Approximate values from a learned model:

glassy 78SiO2–22Al2O3 (mol%)
functional: ML-r2SCAN with HSE06's shift
remark: a learned potential made the glass; this method failed a lab check
predicted E_Tauc: 6.51 eV

antifluorite K2Te, substitutional C on the Te site, optimal growth conditions for forming the defect
functional: ML-r2SCAN+rVV10 with HSE06 band edges
remark: further charges may be stable
formation energy for E_F in the middle of the band gap: 4.13 eV

ScNp3C3F2 (P2/c), (100) surface
functional: ML-DFT-r2SCAN
surface energy σ: 0.67 J m⁻²

CsOsWO6 (Imma)
functional: ML-HSEsol
low-frequency dielectric constant: 41.6